Rough figures, taken from calculations and perturbed at random

According to approximate HSE06, a nearest-neighbor pair of a H_i interstitial and a nitrogen atom occupying an oxygen site in rutile GeO2 has a +1/0 thermodynamic level (from VBM) of 0.52 eV.
According to approximate HSE06, a complex of C in place of one O atom and substitutional Mg on the Si sublattice in α-quartz SiO2 (remark: C_O–Mg_Si(+1) may not be converged) has a +1/0 ionization level above the VBM of 4.97 eV.
At the approximate HSE06 level, P on Si's site next to a vacancy of Si in β-Si3N4 (remark: the host may rearrange around P_Si–v_Si(0); P_Si–v_Si can rearrange into a lower defect; v_Si can rearrange into a lower defect) shows a binding energy (positive if they attract) (P_Si(+1) + v_Si(-1) → P_Si–v_Si(0)) of 1.6 eV.
At the approximate HSE06 level, Ba on Hf's site next to interstitial F in monoclinic HfO2 (remark: Ba_Hf–F_i can rearrange into a lower defect; the host may rearrange around Ba_Hf(0); the host may rearrange around F_i(0); F_i can rearrange into a lower defect) shows a stabilization energy of the pair in Ba_Hf(0) + F_i(0) → Ba_Hf–F_i(0) of 1.56 eV.
According to approximate HSE06, one Ge atom in place of a host Zr atom and Ta on the Zr sublattice side by side in monoclinic ZrO2 (P21/c) has a transition level above valence band (+1/-1) of 4.08 eV.
According to approximate r2SCAN, interstitially diffusing O in ZrN (rock-salt) has a migration barrier (in all three dimensions) of 3.36 eV.
According to approximate HSE06, interstitial Pt with charge +2 in SnO2 (rutile) has a rate-limiting migration barrier (along [0 0 1]) of 1.03 eV.
At the approximate HSE06 level, a C atom occupying a B site next to O on the N site in bulk hexagonal BN shows a binding energy (positive if they attract) (C_B(0) + O_N(0) → C_B–O_N(0)) of 1.66 eV.
According to approximate r2SCAN, vacancy-mediated silver diffusion in Ta (Im-3m) (bcc, on Ta's site, paired with a vacancy of Ta) has an energy barrier for diffusion (excluding formation) (in all three dimensions) of 0.99 eV.
At the approximate HSE06 level, a nearest-neighbor pair of a vacant zinc site and fluorine substituting for oxygen in wurtzite ZnO shows a ε(0/-1) above the valence band maximum of 0.43 eV.
According to approximate HSE06, the 1NN complex of Cl substituting for C with the Si vacancy in 4H-SiC has a +2/+1 ionization level above the VBM of 0.53 eV.
At the approximate HSE06 level, the S_N-Zr_Al pair in wurtzite AlN shows a position of the 0/-1 level above the VBM of 5.82 eV.
At the approximate HSE06 level, La on Zr's site next to interstitial H in HfZrO4 (Pc) (an ordered alloy) shows a ε(+1/0) − E_V of 0.64 eV.
At the approximate HSE06 level, the V_Ge-O_i complex in diamond-cubic Ge (Fd-3m) shows a E(-1/-2) − E_VBM of 0.46 eV.
According to approximate r2SCAN, B(C) diffusing via V(C) in rock-salt TiC has an energy barrier for diffusion (excluding formation) (in all three dimensions) of 2.21 eV.
At the approximate HSE06 level, C on O's site in corundum (Al2O3) (remark: C_O(+4) may not be converged) shows a transition level above valence band (+4/+3) of 1.16 eV.